Machine-learning estimates, not calculations

{"formula": "hexagonal BN", "sg": "#194", "case": "interstitial Bi diffusion, q=-1", "xc": "surrogate r2SCAN", "migration barrier [eV]": 0.33}
{"formula": "zinc-blende InP", "sg": "#216", "case": "vacancy-assisted diffusion of substitutional C on In sites, q=-2", "xc": "estimated HSE06", "migration barrier [eV]": 3.41}